Approximate values from a learned model for materials that may not exist (not calculations).

crystal	method	remark	work of separation W_sep without relaxation [J/m2]
amorphous HfO2 with a PtMo overlayer, with 2 interfacial O atoms per nm²	ML-DFT (r2SCAN)	a learned potential made the glass	2.88